{"compound": "Mn2AlGe2", "space_group": "Cmce, #64", "method": "ML-DFT (r2SCAN)", "plasma frequency [eV]": 2.52}
{"compound": "Al2GaW3", "space_group": "Ibam, #72", "method": "an ML model of the bands' velocities (r2SCAN, with PBEsol's spin-orbit correction)", "plasma energy in r2SCAN [eV]": 3.47}
{"compound": "CaLa3Pd4", "space_group": "Im-3m, #229", "method": "ML-DFT (r2SCAN)", "plasma frequency [eV]": 4.83}
{"compound": "SrNbAu", "space_group": "P4/nmm", "method": "ML-DFT (r2SCAN)", "plasma frequency [eV]": 3.48}
{"compound": "BaYTe2", "space_group": "R-3m, #166", "method": "ML-r2SCAN+rVV10", "plasma frequency [eV]": 3.90}
{"compound": "Ca2CuAl7", "space_group": "P-4m2, #115", "method": "ML-DFT (r2SCAN)", "plasma frequency [eV]": 4.21}
{"compound": "MgPt6", "space_group": "P4/mmm, #123", "method": "ML-DFT (r2SCAN)", "plasma frequency [eV]": 5.80}
{"compound": "Sr4MnV2Zn8Pt10", "space_group": "I4/mmm, #139", "method": "ML-DFT (r2SCAN)", "plasma frequency [eV]": 2.57}
{"compound": "Sr3HoCo2CuGe2B2", "space_group": "Cmmm", "method": "ML-DFT (r2SCAN)", "plasma frequency [eV]": 2.34}
{"compound": "Nb2SnB3", "space_group": "Immm, #71", "method": "ML-DFT (r2SCAN)", "plasma frequency [eV]": 4.62}
{"compound": "CaCoRuSn2", "space_group": "P-3, #147", "method": "ML-DFT (r2SCAN)", "plasma frequency [eV]": 2.56}
{"compound": "Y3HfAs4", "space_group": "Cmmm, #65", "method": "ML-DFT (r2SCAN)", "plasma frequency [eV]": 4.02}
{"compound": "Sc2B2Se", "space_group": "P-6m2, #187", "method": "ML-DFT (r2SCAN)", "plasma frequency [eV]": 3.22}
{"compound": "NiRh4PdIn2", "space_group": "P4/mmm, #123", "method": "ML-DFT (r2SCAN)", "plasma frequency [eV]": 4.02}
{"compound": "Mn3Nb3Sn2", "space_group": "R32", "method": "ML-DFT (r2SCAN)", "plasma frequency [eV]": 2.48}
{"compound": "Th3Al2", "space_group": "R-3c", "method": "ML-DFT (r2SCAN)", "plasma frequency [eV]": 2.94}
{"compound": "Zr2AgCuGe2", "space_group": "P3m1, #156", "method": "ML-DFT (r2SCAN)", "plasma frequency [eV]": 1.72}
{"compound": "Y2Hf2Bi5O2", "space_group": "P4/mmm", "method": "ML-r2SCAN+rVV10", "plasma frequency [eV]": 4.37}
{"compound": "W3Ru3C", "space_group": "Fd-3m", "method": "ML-DFT (r2SCAN)", "plasma frequency [eV]": 2.80}
{"compound": "UB12", "space_group": "Fm-3m", "method": "ML-DFT (r2SCAN)", "plasma frequency [eV]": 3.65}
{"compound": "Sc3B4Sb", "space_group": "P-6m2, #187", "method": "ML-DFT (r2SCAN)", "plasma frequency [eV]": 4.31}
{"compound": "LaNiCuSn2", "space_group": "P4/nmm, #129", "method": "ML-DFT (r2SCAN)", "plasma frequency [eV]": 4.63}
{"compound": "Ti3Mn10Zn20Si2Rh15", "space_group": "I-4m2, #119", "method": "ML-DFT (r2SCAN)", "plasma frequency [eV]": 2.36}
{"compound": "Pd5Sn2Au5", "space_group": "C2/m, #12", "method": "ML-DFT (r2SCAN)", "plasma frequency [eV]": 5.47}